ML-r²SCAN+rVV10 with HSE06 band edges predicts that an AgGaSe2(110) (I-42d)/WSe2(0001) (P6_3/mmc) junction has a valence band offset (AgGaSe2 relative to WSe2) of -0.8 eV. ML-r²SCAN+rVV10 with HSE06 band edges predicts that a BaWO4(001) (I4_1/a)/K2Se(110) (Fm-3m) junction has a valence band offset (BaWO4 relative to K2Se) of -2.8 eV. ML-r²SCAN+rVV10 with HSE06 band edges gives a Ga2O3(100) (C2/m)/Cu2HgSiTe4(103) (I-42m) junction a valence band offset (Ga2O3 relative to Cu2HgSiTe4) of -3.3 eV. ML-r²SCAN+rVV10 with HSE06 band edges gives a SnO2(100) (P4_2/mnm)/Ga2O3(100) (C2/m) junction, coincidence cell 2 a valence band offset (SnO2 relative to Ga2O3) of -0.2 eV. ML-r²SCAN+rVV10 with HSE06 band edges predicts that P-4m2 InGaSb2(100) [zincblende (110)] on Pnma ThSe2(101) has a valence band offset (InGaSb2 relative to ThSe2) of 0.9 eV. ML-r²SCAN+rVV10 with HSE06 band edges gives a CuInO2(01-12) (R-3m)/Cu2O(110) (Pn-3m) junction a valence band offset (CuInO2 relative to Cu2O) of -0.3 eV. ML-r²SCAN+rVV10 with HSE06 band edges gives an YNiBi(110) (F-43m)/TiO2(101) (P4_2/mnm) junction a valence band offset (YNiBi relative to TiO2) of 3.1 eV. ML-r²SCAN+rVV10 with HSE06 band edges gives F-43m GaAs(110) on P21/c La2SiO5(100) a valence band offset (GaAs relative to La2SiO5) of 3.1 eV. ML-r²SCAN+rVV10 with HSE06 band edges predicts that a Cu2CdSiTe4(001) (I-42m)/NiPS3(001) (C2/m) junction has a valence band offset (Cu2CdSiTe4 relative to NiPS3) of 1.9 eV. ML-r²SCAN+rVV10 with HSE06 band edges predicts that a MoTe2(0001) (P6_3/mmc)/PbClF(001) (P4/nmm) junction has a valence band offset (MoTe2 relative to PbClF) of 3.0 eV. ML-r²SCAN+rVV10 with HSE06 band edges predicts that a GaP(110) (F-43m)/KLaTe2(10-14) (R-3m) junction has a valence band offset (GaP relative to KLaTe2) of -0.1 eV. ML-r²SCAN+rVV10 with HSE06 band edges gives a KTaO3(110) (Pm-3m)/CdS(100) (F-43m) junction a valence band offset (KTaO3 relative to CdS) of -1.6 eV. ML-r²SCAN+rVV10 with HSE06 band edges predicts that a FeSe2(001) (Pnnm)/GaAs(110) (F-43m) junction has a valence band offset (FeSe2 relative to GaAs) of -0.2 eV. ML-r²SCAN+rVV10 with HSE06 band edges predicts that an AgCl(100) (Fm-3m)/SiGe(110) (F-43m) junction has a valence band offset (AgCl relative to SiGe) of -1.6 eV. ML-r²SCAN+rVV10 with HSE06 band edges predicts that a BaZnF4(010) (Cmc2_1)/ZrCoBi(110) (F-43m) junction has a valence band offset (BaZnF4 relative to ZrCoBi) of -5.7 eV. ML-r²SCAN+rVV10 with HSE06 band edges predicts that Pm-3m Rb3AuO(110) on Pbca HfO2(010) has a valence band offset (Rb3AuO relative to HfO2) of 3.6 eV.